According to ML-hybrid DFT (HSE06), glassy 70.1SiO2-29.9La2O3 (mol%) (remark: a learned potential made the glass) has a predicted gap with tail states of 5.8 eV. At the ML-hybrid DFT (HSE06) level, glassy 68.4SiO2-31.6La2O3 (mol%) (remark: a learned potential made the glass) shows a predicted gap with tail states of 5.7 eV. At the ML-hybrid DFT (HSE06) level, amorphous Si14As7Se79 (remark: a learned potential made the glass) shows a predicted energy gap excluding band tails of 2.4 eV. At the ML-hybrid DFT (HSE06) level, glassy Ga29Si16Sb15Se40 (remark: a learned potential made the glass) shows a predicted energy gap excluding band tails of 1.9 eV.